Estimates for ideal, clean interfaces

With ML-estimated r2SCAN+rVV10, we obtain for a tetragonal Mo5Si3(100)/cubic Mo3Ge(100) junction a work of separation W_sep of 4.71 J m⁻².

With ML-estimated r2SCAN+rVV10, we obtain for a bct In(110)/hexagonal Tc(10-10) junction a work of separation W_sep of 2.78 J m⁻².

With ML-estimated r2SCAN+rVV10, we obtain for a hexagonal Tc(0001)/CaF2-type NiSi2(110) junction a work of separation W_sep of 4.08 J m⁻².

With ML-estimated r2SCAN+rVV10, we obtain for a hexagonal FeSn(10-10)/hexagonal Li3As(10-10) junction (remark: this method failed a lab check: work of separation) a work of separation W_sep of 0.91 J m⁻².

With ML-estimated r2SCAN+rVV10, we obtain for P63/mcm Ta5N6(0001) on C2/m MgV2O6(10-1) (remark: this method failed a lab check: work of separation) a work of separation W_sep of 2.76 J m⁻².

Calculations on a tetragonal VNi3(101)/tetragonal Pt2Si(100) junction with ML-estimated r2SCAN+rVV10 yield a work of separation W_sep of 4.51 J m⁻².

Calculations on P63/mmc Sr(10-10) on P63/mmc ScTe(10-10) with ML-estimated r2SCAN+rVV10 yield a work of separation W_sep of 0.83 J m⁻².

With ML-estimated r2SCAN+rVV10, we obtain for a trirutile ZnSb2O6(100)/trirutile-type MgTa2O6(100) junction a work of separation W_sep of 3.11 J m⁻².

With ML-estimated r2SCAN+rVV10, we obtain for an orthorhombic TiSi(001)/hexagonal Mn5Ge3(10-10) junction a work of separation W_sep of 2.23 J m⁻².

Calculations on Ag(001) on CaO(110) (rock salt structure) with ML-estimated r2SCAN+rVV10 (remark: this method failed a lab check: a work of adhesion's change between two substrates) yield a work of separation W_sep of 1.21 J m⁻².

Calculations on the TiSi-ended Ti5Si3(0001)–CoAl(110) interface with ML-estimated r2SCAN+rVV10 (remark: this method has passed no lab check, and failed one on pairs that react) yield a work of separation W_sep of 3.44 J m⁻².

Calculations on I4/mcm Zr2Si(101) on I4/mcm TiSb2(101) with ML-estimated r2SCAN+rVV10 yield a work of separation W_sep of 3.24 J m⁻².

Calculations on a hexagonal HfB2(0001)/orthorhombic SrCaSi(001) junction with ML-estimated r2SCAN+rVV10 (remark: this method failed a lab check: work of separation) yield a work of separation W_sep of 2.21 J m⁻².

Calculations on a cubic ScS(100)/A15 W(110) junction with ML-estimated r2SCAN+rVV10 yield a work of separation W_sep of 2.43 J m⁻².

With ML-estimated r2SCAN+rVV10, we obtain for a body-centered cubic Ta(110)/orthorhombic HfTe5(021) junction a work of separation W_sep of 2.24 J m⁻².

With ML-estimated r2SCAN+rVV10, we obtain for Im-3m Nb(100) on P63/mmc BaNiO3(11-20) (remark: this method failed a lab check: work of separation) a work of separation W_sep of 4.92 J m⁻².

Calculations on P-3m1 TiTe2(0001) on C2/m Ni3Sn4(100) with ML-estimated r2SCAN+rVV10 yield a work of separation W_sep of 1.18 J m⁻².

With ML-estimated r2SCAN+rVV10, we obtain for a cubic LaPd3(100)/cubic LaSb(100) junction a work of separation W_sep of 2.27 J m⁻².

With ML-estimated r2SCAN+rVV10, we obtain for P4/nmm BaHI(001) on Pnma GeSe(100) a work of separation W_sep of 0.2 J m⁻².

Calculations on a cubic Si(111)/rhombohedral RbLaO2(0001) junction with ML-estimated r2SCAN+rVV10 yield a work of separation W_sep of 0.5 J m⁻².

Calculations on a rhombohedral Sb(0001)/MgCu2-type ScNi2(111) junction with ML-estimated r2SCAN+rVV10 yield a work of separation W_sep of 1.84 J m⁻².

With ML-estimated r2SCAN+rVV10, we obtain for a hexagonal GaS(0001)/hexagonal Ba4Ta2O9(0001) junction a work of separation W_sep of 0.24 J m⁻².

With ML-estimated r2SCAN+rVV10, we obtain for a rhombohedral IrF3(10-14)/cubic LaN(100) junction a work of separation W_sep of 3.05 J m⁻².

Calculations on a hexagonal VB2(10-11)/tetragonal ZrAl3(001) junction with ML-estimated r2SCAN+rVV10 yield a work of separation W_sep of 3.25 J m⁻².

With ML-estimated r2SCAN+rVV10, we obtain for C2/m Pt3Si(110) on P42/mnm MoO2(101) a work of separation W_sep of 2.42 J m⁻².

Calculations on a tetragonal AgGaS2(110)/tetragonal ZnF2(110) junction with ML-estimated r2SCAN+rVV10 yield a work of separation W_sep of 0.64 J m⁻².

With ML-estimated r2SCAN+rVV10, we obtain for a cubic LaH2(111)/bcc Cr(100) junction a work of separation W_sep of 1.43 J m⁻².

Calculations on a hexagonal WC(10-11)/TaN(10-10) (P-62m) junction with ML-estimated r2SCAN+rVV10 yield a work of separation W_sep of 4.76 J m⁻².

With ML-estimated r2SCAN+rVV10, we obtain for a cubic MgAg(110)/cubic Na2S(111) junction (remark: this method failed a lab check: work of separation) a work of separation W_sep of 0.41 J m⁻².

With ML-estimated r2SCAN+rVV10, we obtain for an ε-Ni3N(0001)/cubic ZnSe(111)A junction (remark: this method failed a lab check: work of separation) a work of separation W_sep of 1.64 J m⁻².

With ML-estimated r2SCAN+rVV10, we obtain for P63/mmc Ti2GaN(0001) on C2/c BiVO4(010) (remark: this method failed a lab check: work of separation) a work of separation W_sep of 4.08 J m⁻².

Calculations on I4/mmm Gd2BiO2(001) on Fd-3m Co3O4(100) with ML-estimated r2SCAN+rVV10 (remark: this method failed a lab check: work of separation) yield a work of separation W_sep of 4.85 J m⁻².